| crystal | space group | theory | remark | result |
|---|---|---|---|---|
| Ni$_3$H$_7$C$_3$BrO$_4$ | P1, no. 1 | ML-r2SCAN+rVV10 | - | effective mass of a hole (m*$_h$) 7 mₑ |
| La$_2$Ga$_3$Ge$_2$(110) | C2/m, no. 12 | ML-r2SCAN+rVV10 | - | surface energy σ 1.0 J/m² |
| GaP/Si$_{1-x}$Ge$_x$ (x = 0.875) heterojunction, coherently strained to (110)-oriented GaAs$_{0.875}$P$_{0.125}$ | - | ML-HSE06 with spin–orbit coupling | this method failed a lab check | conduction band lineup (Si$_{0.125}$Ge$_{0.875}$ measured from GaP) -0.2 eV |
| Cr2Sb2O11 | R-3m | ML-r2SCAN+U and HSE06 | - | static dielectric constant 9 |